{"compound": "Co(0001)/ML TiS3 contact", "method": "ML-r2SCAN+rVV10 with HSE06 band edges", "remark": "this method failed a lab check", "electron injection barrier [eV]": 0.12}
{"compound": "PbAg2GeS4", "space_group": "P3121", "method": "ML-r²SCAN", "isotopically pure average lattice thermal conductivity at 300 K (r2SCAN, BTE) [W/(m·K)]": 0.42}
{"compound": "Ga2Zn3Pt5", "space_group": "No. 12", "system": "(201)-oriented surface", "method": "an ML model of the study of adsorption in HSE06+D4 (starting from r2SCAN's structures)", "O* adsorption energy ΔE_ads (hybrid DFT, HSE06+D4) [eV]": 1.05}
{"compound": "Tl2Fe(SeO4)2·6H2O", "space_group": "P21/c", "system": "(010) surface, from the bulk band edges", "method": "ML-HSE06", "IP [eV]": 5.56}
{"compound": "MoY2Na3O6", "space_group": "No. 12", "method": "ML-r2SCAN+U", "hole mass [m_e]": 10.2}
{"compound": "AgTa2B3", "space_group": "No. 13", "system": "(100)-oriented surface", "method": "ML-r²SCAN", "E_surf [J m⁻²]": 1.43}
{"compound": "Sn3Mg2Se8", "space_group": "No. 198", "method": "ML-HSE06", "estimated band-gap energy [eV]": 1.33}
{"compound": "orthorhombic Gd3NbO7(010)/tetragonal TmOI(001) heterojunction", "method": "ML-r2SCAN+rVV10 with HSE06 band edges", "remark": "4f levels left out", "E_v(Gd3NbO7) - E_v(TmOI) [eV]": 0.11}